Machine-learning estimates, not calculations

## NiAs(10-10) (P6_3/mmc)/ZnTiO3(10-14) (R-3)
ML-r2SCAN+rVV10 results
remark: this method failed a lab check: work of separation
W_sep: 0.53 J m-2

## Nd2O2Te(103) (I4/mmm)/InP(110) (F-43m)
ML-r2SCAN+rVV10 results
W_sep: 0.69 J m-2

## IrO2(100) (P4_2/mnm)/NbGa3(001) (I4/mmm)
ML-r2SCAN+rVV10 results
W_sep: 3.32 J m-2

## Cr(110)/MgF2(101) interface
ML-r2SCAN+rVV10 results
remark: this method failed a lab check: a work of adhesion's change between two substrates
W_sep: 0.72 J m-2

## Pb(111) (Fm-3m)/Pd7Se4(010) (P2_12_12)
ML-r2SCAN+rVV10 results
W_sep: 1.95 J m-2

## TaO2(110) (P4_2/mnm)/BaAl2Te4(100) (P4/nbm)
ML-r2SCAN+rVV10 results
remark: this method failed a lab check: work of separation
W_sep: 0.85 J m-2

## Al2Ge2O7(100) (C2/c)/Cu2SiS3(010) (Cc)
ML-r2SCAN+rVV10 results
W_sep: 0.99 J m-2

## Ibam SiSe2(110) on F-43m TiPtGe(110)
ML-r2SCAN+rVV10 results
W_sep: 0.87 J m-2

## CuRhO2(01-12) (R-3m)/Ba2PdF6(100) (Cmce)
ML-r2SCAN+rVV10 results
W_sep: 1.36 J m-2

## Pnma Sb2S3(100) on R-3m Ba3V2O8(01-12)
ML-r2SCAN+rVV10 results
W_sep: 0.46 J m-2

## TiN(100) (Fm-3m)/HoHg(100) (Pm-3m)
ML-r2SCAN+rVV10 results
W_sep: 2.11 J m-2

## Cmcm ScGe2(021) on R-3m RbLaSe2(0001)
ML-r2SCAN+rVV10 results
remark: this method failed a lab check: work of separation
W_sep: 0.32 J m-2